Provenance: each value below was estimated by a machine-learned model emulating the named method, and none was calculated or measured. Some random noise has been added.

Using ML-predicted HSE06 hybrid DFT, we find that the total complex binding energy (summed formation energies of the neutral constituents minus that of the neutral cluster) for the MgZn2V complex in Si is about 5.4 eV.
The ML-predicted HSE06 hybrid DFT interstitial detachment energy (cost of moving the added interstitial far from the cluster, all species neutral) for the Cr_i defect attached to the vacancy-centred N4V cluster in Si-I is about 0.5 eV.
The binding energy (neutral defects, positive means attraction) that ML-predicted HSE06 hybrid DFT assigns to Ta on Si's site next to interstitial vanadium in diamond cubic Si (Fd-3m) is 2.0 eV.
According to ML-predicted HSE06 hybrid DFT, the binding energy (positive if they attract) (between neutral defects) for the Re–Mn complex (ReSi–MnSi) in Si equals 1.71 eV.
The ML-predicted HSE06 hybrid DFT value of the overall cluster binding energy (all species neutral, positive when more stable than the fully separated parts) for a monovacancy with two C and two Zn substituted in its first shell in diamond cubic silicon is 4.0 eV.
Result for a defect pair of vanadium substituting for Ge and H at an interstitial site in zinc blende Si₀.₅Ge₀.₅ (alloy with ordered site occupancy), ML-predicted HSE06 hybrid DFT level, binding energy Eb for neutral pair from neutral constituents (positive means attraction): 1.7 eV.
In this work, the pairing energy for neutral pair from neutral constituents (> 0 is attractive) for La on the Si site neighboring Se on the Ge site in zinc-blende SiGe (ordered arrangement of the alloy atoms) at the ML-predicted HSE06 hybrid DFT level is 2.5 eV.
Within ML-predicted HSE06 hybrid DFT, the interstitial trapping energy (energy before capture minus energy after, neutral charge states throughout) for the defect in Si made by adding a single hafnium interstitial to a complex of one vacancy and four P on adjoining lattice sites comes to 2.5 eV.
